Rough figures, taken from calculations and perturbed at random

theta-Al$_2$O$_3$, complex of a vacancy on the O sublattice and a vacancy on the O sublattice by approximate HSE06 → (2+/0) defect level above the top of the valence band 3.13 eV
wurtzite AlN (space group P63mc), Mg on Al's site next to O on N's site by approximate HSE06 → complex binding energy for neutral pair from neutral constituents (positive means attraction) 5.53 eV